Approximate values from a learned model

When the (113) surface of IrCuIn4 (space group P4/mmm) is calculated with ML-RPBE, the adsorption energy of atomic hydrogen at the GGA-RPBE level is -0.3 eV.
When the (10-11) surface of Co2Ni3Pt (space group R-3m) is calculated with ML-RPBE, the RPBE adsorption energy of OH is -0.2 eV.
When a (100)-oriented Pt3Ga7 surface (space group Im-3m) is calculated with an ML model of the study of adsorption in HSE06+D4 (starting from r2SCAN's structures), the adsorption energy E_ads of CO calculated using HSE06 with the D4 dispersion correction is -1.0 eV.
When a (113)-oriented MnFeB2 surface (space group Amm2) is calculated with ML-r²SCAN, the *OH adsorption energy ΔE from r2SCAN is -0.7 eV.
When a (112)-oriented Co6IrPt5 surface (space group P4/mmm) is calculated with ML-r²SCAN, the *OH adsorption energy ΔE from r2SCAN is -0.4 eV.
When a (130)-oriented Hf3BeS surface (space group Cmcm) is calculated with ML-RPBE, the adsorption energy of atomic hydrogen at the GGA-RPBE level is -1.1 eV.
When a (0001)-oriented Bi2Ge3Te6 surface (space group R-3m) is calculated with an ML model of the study of adsorption in HSE06 (starting from r2SCAN+rVV10's structures), the O adsorption energy (HSE06) is 2.2 eV.
We ran ML-RPBE on a (011)-oriented Bi2GeTeO8 surface (space group P-1) and found that its adsorption energy of atomic hydrogen at the GGA-RPBE level is -0.4 eV.
When a (11-2)-oriented Mg6ZnIn5 surface (space group P2/m) is calculated with ML-RPBE, the RPBE adsorption energy of CO is -0.3 eV.
When a (10-14)-oriented Ra3Mg12In2Bi13 surface (space group R-3m) is calculated with ML-RPBE, the adsorption energy of atomic hydrogen at the GGA-RPBE level is 0.2 eV.
We ran an ML model of the study of adsorption in HSE06+D4 (starting from r2SCAN's structures) on the (110) surface of BeSnP2 (space group I-42d) and found that its adsorption energy E_ads of CO calculated using HSE06 with the D4 dispersion correction is -0.8 eV.
When a (201)-oriented Ba8PdAs2 surface (space group C2/m) is calculated with ML-r²SCAN, the O adsorption energy (r2SCAN) is -2.7 eV.